BiOI(001)/NaCl(100) heterojunction, coincidence cell 2 by ML-r²SCAN+rVV10 with HSE06 band edges -> valence band offset of BiOI with respect to NaCl 0.7 eV
In0.5Ga0.5As0.9375P0.0625/In0.5Al0.5As0.75P0.25 on GaSb(110) by ML-HSE06 + SOC (remark: this method failed a lab check) -> valence band offset of In$_{0.5}$Ga$_{0.5}$As$_{0.9375}$P$_{0.0625}$ with respect to In$_{0.5}$Al$_{0.5}$As$_{0.75}$P$_{0.25}$ 0.3 eV
CeThO$_4$ [P6$_3$mc], H interstitial defect (H$_{\mathrm{i}}$) by ML-DD-RSH-CAM (remark: further charges may be stable) -> (0/+) defect level above the top of the valence band 3.1 eV
Ba$_{12}$Er$_4$O$_{21}$ [P2$_1$/c] by ML-r2SCAN -> enthalpy of formation -2.9 eV per atom
hexagonal GaN(10$\bar{1}$0)/trigonal GeO$_2$(10$\bar{1}$0) heterojunction by ML-r²SCAN+rVV10 with HSE06 band edges -> valence band offset of GaN with respect to GeO$_2$ 2.0 eV
elpasolite Cs$_2$NaErF$_6$ by ML-r²SCAN+rVV10 -> enthalpy of formation -3.7 eV per atom
a-Hf$_{0.8}$Y$_{0.2}$O$_{1.63}$N$_{0.18}$ on GaN by ML-r²SCAN with hybrid band edges (remark: a learned potential made the glass; this method failed a lab check) -> conduction band offset of Hf$_{0.8}$Y$_{0.2}$O$_{1.63}$N$_{0.18}$ with respect to GaN 1.6 eV
KI$_3$ [Pnma], (010) facet by ML-r²SCAN+rVV10 -> ionization potential (IP) 6.2 eV
BiTa$_8$V$_7$O$_{40}$ [Cm] by ML-r2SCAN (remark: without LO-TO splitting) -> highest-frequency Γ mode without LO–TO splitting 1081 cm-1
Ag$_3$B(PO$_4$)$_2$ [C2/m] by ML-r2SCAN -> electron effective mass m* 0.5 m_e
Na$_2$MgHfO$_4$ [P2/m], neutral O vacancy (VO), in the oxygen-rich limit by ML-r2SCAN -> E$_f$ 7.1 eV
Zn2SiWO6 [I4/mmm] by ML-r²SCAN+U -> hole effective mass m$_h$* 3 m_e
Xe(110)/MgSb$_2$O$_6$(100) by ML-r²SCAN+rVV10 (remark: this method failed a lab check) -> work of separation (WoS) 0.1 J/m2
fcc Ge, isolated Sr impurity by ML-r2SCAN -> solution energy relative to the elemental solute 1.1 eV
a-Mg$_{0.7}$N$_{0.3}$O$_{1.45}$ on Ge by ML-r²SCAN with hybrid band edges (remark: a learned potential made the glass; this method failed a lab check) -> conduction band offset of Mg$_{0.7}$N$_{0.3}$O$_{1.45}$ with respect to Ge 2.6 eV
interface of GaSb$_{0.8125}$As$_{0.1875}$ with In$_{0.4375}$Al$_{0.5625}$P$_{0.625}$Sb$_{0.375}$, strained to GaAs$_{0.125}$Sb$_{0.875}$ (001) by ML-HSE06 + SOC (remark: this method failed a lab check) -> conduction band offset of In$_{0.4375}$Al$_{0.5625}$P$_{0.625}$Sb$_{0.375}$ with respect to GaAs$_{0.1875}$Sb$_{0.8125}$ 0.3 eV